Output of a DFT surrogate for materials that may not exist (not calculations).

compound & space group & method & direct absorption at 589 nm [per μm] \\
\hline
Cs4CuAuAs2 & C2/m & ML-r2SCAN shifted to the HSE06 gap & 5.8 \\
Li2ZnCl4 & Pnma & ML-r2SCAN shifted to the HSE06 gap & 0.0 \\
RbKSn2Sb2 & P3m1 & ML-r2SCAN+rVV10 shifted to the HSE06 gap & 20.6 \\
Li5Al2SbS6 & P6_3 & ML-r2SCAN shifted to the HSE06 gap & 0.0 \\
CsCaVF6 & P-1 & ML-r2SCAN+U shifted to the HSE06 gap & 0.0 \\
BaBi2Te2O2 & R-3m & ML-r2SCAN+rVV10 shifted to the HSE06 gap & 12.1 \\
Rb2Na3La3Se14 & Pmn2_1 & ML-r2SCAN+rVV10 shifted to the HSE06 gap & 1.5 \\
Na2SnCl6 & P2_1/c & ML-r2SCAN+rVV10 shifted to the HSE06 gap & 0.0 \\